## AcIr3Zn2 (space group P2/m)
ML-r2SCAN meta-GGA results
formation energy from the elements: -0.50 eV/atom

## K2LaBiTe4 (space group Pbcm)
ML-r2SCAN+rVV10 results
electron effective mass: 0.43 m_e

## interface of In0.4375Ga0.5625As0.1875P0.8125 with Al0.9375In0.0625As, pseudomorphic on InP0.8125Sb0.1875(001)
ML-HSE06 with spin–orbit coupling results
remark: this method failed a lab check
CBO (second layer − the first layer): 0.33 eV

## Pu3F8 (space group Pm-3m)
ML-r2SCAN+U results
bare plasma frequency ωpl: 0.48 eV

## interface of In0.1875Al0.125Ga0.6875As with InP, pseudomorphic on GaAs(110)
ML-HSE06 with spin–orbit coupling results
remark: this method failed a lab check
CBO (second layer − the first layer): -0.10 eV

## tetragonal Sr2ZnN2 (110)/cubic SrSe (100) heterojunction
ML-r2SCAN+rVV10 with HSE06 band edges results
VBO (film − the substrate): 0.45 eV

## LaCuMg2S4 (space group Cmcm), Li on Mg's site
ML-HSE06 hybrid DFT results
remark: further charges may be stable
acceptor ionization energy (0/-): 0.04 eV

## orthorhombic Ge2ON2 (100)/cubic Si (111) heterojunction
ML-r2SCAN+rVV10 with HSE06 band edges results
VBO (film − the substrate): -2.28 eV